Estimates, from a fitted model

Pd2CsBr5's room-temperature ML-estimated elastic constant C11 is 20.3 GPa.

SOF2's room-temperature ML-estimated melting point is 138 kelvin.